Estimated by a model fitted to DFT

cubic SrHg(100)/cubic Co2MnSi(111) interface by surrogate r²SCAN+rVV10 => work of separation 2.57 J/m²
Pm-3m CoAl(100) on P6/mmm TiB2(10-12) by surrogate r²SCAN+rVV10 => work of separation 5.81 J/m²
orthorhombic Ni2Ge(100)/antiperovskite Sr3BiN(100) interface by surrogate r²SCAN+rVV10 (remark: this method failed a lab check: work of separation) => work of separation 1.55 J/m²
hexagonal MoN(11-20)/monoclinic Hf2Te(100) interface by surrogate r²SCAN+rVV10 => work of separation 2.65 J/m²
hexagonal MoC(10-10)/orthorhombic TiSi(110) interface by surrogate r²SCAN+rVV10 => work of separation 3.59 J/m²
monoclinic CuNbO3(021)/trigonal BaMg2P2(10-11) interface by surrogate r²SCAN+rVV10 => work of separation 1.21 J/m²
tetragonal Ta4N5(001)/cubic ScPt(110) interface by surrogate r²SCAN+rVV10 => work of separation 2.3 J/m²
cubic LaRu2(110)/B2 TbMg(110) interface by surrogate r²SCAN+rVV10 => work of separation 3.07 J/m²